Estimated by a model fitted to DFT

[ML-estimated HSE06] wurtzite GaN, F_N-Mn_i pair: binding energy of the neutral pair = 1 eV
[ML-HSE06] sapphire (Al2O3), complex of substitutional Ge on the Al site and substitutional Li on the Al site at nearest-neighbour separation (remark: shallow levels aren't counted): (0/-1) level measured from the valence band maximum = 1.07 eV